# Output of a DFT surrogate for possibly hypothetical materials

Crystal, Symmetry, Functional, Incompressibility [GPa]
Au₄GaGe, P4/mmm, ML-r2SCAN meta-GGA, 114
Y₂Mg₄ZnGa₃, P-4m2, ML-r2SCAN meta-GGA, 60